Estimates for ideal, clean interfaces

In(101) on VSi2(0001) (C40 structure); estimated r²SCAN+rVV10 (remark: this method has passed no lab check, and failed one on pairs that react); work of separation 1.6 J/m²
Ni(111) deposited on YB6(111); estimated r²SCAN+rVV10; work of separation 3.1 J/m²
MoC(10-10) deposited on TiTc(100); estimated r²SCAN+rVV10; work of separation 5.7 J/m²
ZrRh3(111) deposited on NbTe2(10-1); estimated r²SCAN+rVV10; work of separation 1.8 J/m²